Values estimated by a neural network for real and hypothetical materials

| Compound | Space group | System | Theory | Surface energy [J/m²] |
|---|---|---|---|---|
| monoclinic In48Ga16CuAg7 | C2/m | (001) facet | ML-DFT-r2SCAN | 0.48 |